Machine-learning estimates, not calculations

At the ML-predicted r²SCAN+rVV10 level, Pm-3m PbTiO3(100) on Cmcm La3TaO7(100) shows a work of separation of 1.83 J/m².
According to ML-predicted r²SCAN+rVV10, the GdNbO4(110) (C2/c)/YFeO3(110) (Pnma) interface has a work of separation of 1.52 J/m².
According to ML-predicted r²SCAN+rVV10, Fd-3m SrPd2(111) on Fd-3m LaPt2(111) has a work of separation of 2.95 J/m².
At the ML-predicted r²SCAN+rVV10 level, the Cu(111) (Fm-3m)/V3S(100) (I-42m) interface shows a work of separation of 2.9 J/m².
According to ML-predicted r²SCAN+rVV10, the ZrS(001) (P4/nmm)/HfO2(001) (Pbca) interface (remark: this method failed a lab check: work of separation) has a work of separation of 1.26 J/m².
According to ML-predicted r²SCAN+rVV10, the MoSi2(101) (I4/mmm)/NiAs(10-10) (P63/mmc) interface has a work of separation of 2.17 J/m².
At the ML-predicted r²SCAN+rVV10 level, the ZrIr3(100) (Pm-3m)/Sn(110) (I41/amd) interface shows a work of separation of 3.97 J/m².
According to ML-predicted r²SCAN+rVV10, the Fe4N(110) (Pm-3m)/AlN(11-20) (P63mc) interface (remark: this method failed a lab check: work of separation) has a work of separation of 2.61 J/m².
According to ML-predicted r²SCAN+rVV10, Fm-3m ThSe(100) on P-6m2 TaN(10-10) has a work of separation of 2.34 J/m².
According to ML-predicted r²SCAN+rVV10, the MgI2(0001) (P-3m1)/ZrO2(100) (P42/nmc) interface has a work of separation of 0.39 J/m².
At the ML-predicted r²SCAN+rVV10 level, the YB12(110) (Fm-3m)/Si(110) (Fd-3m) interface (remark: this method failed a lab check: work of separation) shows a work of separation of 3.36 J/m².
At the ML-predicted r²SCAN+rVV10 level, the IrGe(001) (Pnma)/Pd4S(110) (P-421c) interface shows a work of separation of 3.2 J/m².
At the ML-predicted r²SCAN+rVV10 level, the AlInAs2(100) (P-4m2) [zincblende (110)]/SrIn2P2(10-10) (P63/mmc) interface shows a work of separation of 0.84 J/m².
According to ML-predicted r²SCAN+rVV10, the HoHg(111) (Pm-3m)/Ga2O3(0001) (R-3c) interface (remark: this method failed a lab check: work of separation) has a work of separation of 3.39 J/m².
According to ML-predicted r²SCAN+rVV10, the CoGe2(111) (Cmce)/AlN(10-10) (P63mc) interface (remark: this method failed a lab check: work of separation) has a work of separation of 1.57 J/m².
According to ML-predicted r²SCAN+rVV10, the TlBr(110) (Pm-3m)/Na2HgO2(001) (I4/mmm) interface has a work of separation of 0.34 J/m².
According to ML-predicted r²SCAN+rVV10, the BaMgF4(010) (Cmc21)/CaSnO3(010) (Pnma) interface has a work of separation of 0.76 J/m².
At the ML-predicted r²SCAN+rVV10 level, the Ti3AlN(111) (Pm-3m)/LuIr2(111) (Fd-3m) interface shows a work of separation of 5.46 J/m².
According to ML-predicted r²SCAN+rVV10, the PtGe2(110) (Pnnm)/Ni2Si(101) (Pnma) interface has a work of separation of 2.6 J/m².
According to ML-predicted r²SCAN+rVV10, the ZrB12(111) (Fm-3m)/Ag(111) (Fm-3m) interface has a work of separation of 2.25 J/m².
At the ML-predicted r²SCAN+rVV10 level, P21/m Pt6Si5(001) on I4/mmm TiH2(112) shows a work of separation of 2.53 J/m².
At the ML-predicted r²SCAN+rVV10 level, the SrPd5(10-10) (P6/mmm)/Ni(100) (Fm-3m) interface shows a work of separation of 3.41 J/m².
At the ML-predicted r²SCAN+rVV10 level, the CdSe(110) (F-43m)/RuSb2(110) (Pnnm) interface shows a work of separation of 0.53 J/m².
At the ML-predicted r²SCAN+rVV10 level, the La2O2Te(101) (I4/mmm)/Nd2O2Se(0001) (P-3m1) interface shows a work of separation of 0.86 J/m².
At the ML-predicted r²SCAN+rVV10 level, the Y3Ge5(010) (Fdd2)/Ta4N5(100) (I4/m) interface shows a work of separation of 2.06 J/m².
According to ML-predicted r²SCAN+rVV10, the MoSe2(0001) (P63/mmc)/Al5C3N(0001) (P63/mmc) interface has a work of separation of 0.6 J/m².
At the ML-predicted r²SCAN+rVV10 level, the NdGa2(0001) (P6/mmm)/PtGe2(110) (Pnnm) interface shows a work of separation of 2.59 J/m².
At the ML-predicted r²SCAN+rVV10 level, the Mg2Ge(110) (Fm-3m)/RbBr(100) (Fm-3m) interface shows a work of separation of 0.33 J/m².
At the ML-predicted r²SCAN+rVV10 level, the Sc2O2S(0001) (P63/mmc)/Ba2ZnN2(101) (I4/mmm) interface shows a work of separation of 0.47 J/m².
According to ML-predicted r²SCAN+rVV10, I41md NbP(001) on Cmcm InBr(010) (remark: this method failed a lab check: work of separation) has a work of separation of 1.66 J/m².
According to ML-predicted r²SCAN+rVV10, P-3m1 Ta2C(01-11) on Pm-3m TmIn3(110) has a work of separation of 2.42 J/m².
At the ML-predicted r²SCAN+rVV10 level, the HoTe(100) (Fm-3m)/MgCl2(0001) (P-3m1) interface (remark: this method failed a lab check: work of separation) shows a work of separation of 0.28 J/m².